Compound; Symmetry; Method; Remark; Highest phonon wavenumber at q = 0 (without LO–TO splitting) [1/cm]
Mg2BeAl6O12; C2; ML-r2SCAN meta-GGA; without LO-TO splitting; 861
BaPbZr2S6; P-1; ML-r2SCAN+rVV10; without LO-TO splitting; 367
Y2SiPdO6; P21/c; ML-r2SCAN+U; without LO-TO splitting; 777
CuN2; P21/m; ML-r2SCAN meta-GGA; without LO-TO splitting; 2018